Learned estimates of DFT results for real and hypothetical materials (not calculations).

formula, theory, remark, effective work function [eV]
crystalline MoZr on amorphous HfO2, ML-r²SCAN, a learned potential made the glass; this method failed a lab check, 3.64
"MgPt gate electrode on amorphous ZrO2, interfacial oxygen 7 nm⁻²", ML-r²SCAN, a learned potential made the glass; this method failed a lab check, 4.57